Approximate values from a learned model (not calculations).

| crystal | symmetry | functional | estimated bandgap [eV] |
|---|---|---|---|
| Cu$_{2}$WO$_{5}$ | P$\bar{1}$ | ML-r2SCAN+U | 1.49 |
| Nb4PtC3 | P63/mmc | ML-r2SCAN meta-GGA | 0.00 |
| Y$_{5}$Si$_{2}$ | Pmc2$_{1}$ | ML-r2SCAN meta-GGA | 0.00 |
| Hf$_{2}$ScSe | Cmcm | ML-r2SCAN meta-GGA | 0.00 |
| TaNi2Se2 | Pnma | ML-r2SCAN+rVV10 | 0.00 |
| Mg$_{2}$Zr$_{2}$Te$_{4}$IBr$_{3}$ | P3m1 | ML-r2SCAN+D4 | 0.18 |
| CaPtRuO$_{6}$ | P$\bar{3}$1c | ML-r2SCAN meta-GGA | 0.00 |
| Fe$_{3}$RuPt$_{12}$ | P4/mmm | ML-r2SCAN meta-GGA | 0.00 |
| Cs$_{7}$O$_{2}$Te | I4/mmm | ML-r2SCAN+rVV10 | 0.00 |
| WNi$_{9}$Sb$_{2}$ | P4/mmm | ML-r2SCAN meta-GGA | 0.00 |
| Al$_{3}$Sn$_{2}$F$_{17}$ | P$\bar{1}$ | ML-r2SCAN meta-GGA | 5.49 |
| GaSn3Pd2Pt5 | I4mm | ML-r2SCAN meta-GGA | 0.00 |
| Zr$_{4}$PdC$_{2}$ | Cmcm | ML-r2SCAN meta-GGA | 0.00 |
| GeTaTe$_{4}$ | C2/m | ML-r2SCAN+rVV10 | 0.00 |
| Ge$_{8}$ZrO$_{8}$ | Fm$\bar{3}$m | ML-r2SCAN meta-GGA | 1.16 |
| Co$_{2}$Ti$_{3}$V(PO$_{4}$)$_{6}$ | P1 | ML-r2SCAN+U | 0.74 |
| Pa$_{2}$ZnSi$_{2}$ | P4/mbm | ML-r2SCAN meta-GGA | 0.00 |
| K$_{2}$BiUO$_{6}$ | P4/mmm | ML-r2SCAN meta-GGA | 0.07 |
| AuWSe$_{3}$ | P$\bar{1}$ | ML-r2SCAN+rVV10 | 0.00 |
| ZnPdO3 | R-3 | ML-r2SCAN+rVV10 | 1.55 |
| Sc$_{2}$Ga$_{2}$BP | R$\bar{3}$m | ML-r2SCAN meta-GGA | 0.00 |
| HfAs$_{2}$O$_{7}$ (hafnium pyroarsenate) | P2$_{1}$ | ML-r2SCAN meta-GGA | 4.91 |
| La$_{2}$Cu$_{2}$O$_{5}$ | P$\bar{1}$ | ML-r2SCAN+U | 1.41 |
| Na$_{7}$Mg$_{8}$SiP$_{2}$N$_{7}$ | P$\bar{1}$ | ML-r2SCAN meta-GGA | 1.69 |